According to ML-r2SCAN, Pd3B on InAs(110) has a specific interface energy γ<sub>i</sub> of 0.35 J/m2. According to ML-r2SCAN, a-(ZnO)<sub>0.863</sub>(Ga<sub>2</sub>O<sub>3</sub>)<sub>0.066</sub>(In<sub>2</sub>O<sub>3</sub>)<sub>0.027</sub>(SnO<sub>2</sub>)<sub>0.044</sub> (remark: a learned potential made the glass) has a dielectric constant κ (static) of 12.7. At the ML-HSE06 + SOC level, In0.4375Al0.375Ga0.1875As0.875Sb0.125/In0.9375Ga0.0625P on AlAs0.3125Sb0.6875(001) (remark: this method failed a lab check) shows a VBO (In<sub>0.4375</sub>Al<sub>0.375</sub>Ga<sub>0.1875</sub>As<sub>0.875</sub>Sb<sub>0.125</sub> − In<sub>0.9375</sub>Ga<sub>0.0625</sub>P) of 0.32 eV. According to an ML model of a learned potential, a-(Ga<sub>2</sub>O<sub>3</sub>)<sub>0.37</sub>(SiO<sub>2</sub>)<sub>0.63</sub> has a density of 3.12 g/cm^3. According to ML-r2SCAN, a neutral Co vacancy in Co6Ti19 (space group C2/m) (Co-rich) has a defect formation enthalpy ΔH<sub>f</sub> of 1.97 eV. At the ML-r2SCAN+rVV10 level, amorphous Ge24Te58Se18 (remark: a learned potential made the glass) shows an elastic modulus of 18.6 GPa. According to ML-r2SCAN+rVV10, a-Si<sub>37</sub>C<sub>34</sub>H<sub>29</sub> (at.%, ρ = 2.169 g/cm³) (remark: a learned potential made the glass) has a formation energy per atom of 0.08 eV per atom. At the ML-r2SCAN level, amorphous S57Al43 oxynitride with 35% N (remark: a learned potential made the glass) shows a formation energy per atom of -1.94 eV per atom.